Output of a DFT surrogate for real and hypothetical materials

Task: estimate the ML-r2SCAN with HSE06 band edges result for a film of Hf5Sn3 on 3C-SiC(100) (remark: this method failed a lab check).
Answer: φBn 0.41 eV

Task: estimate the ML-r2SCAN with HSE06 band edges result for a film of Hf2Ni on BAs(110) (remark: this method failed a lab check).
Answer: φBn 1.28 eV

Task: estimate the ML-r2SCAN with HSE06 band edges result for LaPd5 on GaSb(110) (remark: this method failed a lab check).
Answer: φBn 0.41 eV

Task: estimate the ML-r2SCAN with HSE06 band edges result for a film of Nb5Si3 on GaSb(110) (remark: this method failed a lab check).
Answer: φBn 0.31 eV

Q: What does ML-r2SCAN with HSE06 band edges give for a film of OsB2 on ZnO(000-1) (remark: this method failed a lab check)?
A: The φBn is -0.02 eV.

Q: What does ML-r2SCAN with HSE06 band edges give for a film of NbAu2 on β-Ga2O3(-201) (remark: this method failed a lab check)?
A: The φBn is 0.03 eV.

Q: What does ML-r2SCAN with HSE06 band edges give for Lu3Si5 on InGaP2(001) (remark: this method failed a lab check)?
A: The φBn is 0.56 eV.

Q: What does ML-r2SCAN with HSE06 band edges give for YGa on F-terminated diamond(001) (remark: this method failed a lab check)?
A: The φBn is 0.32 eV.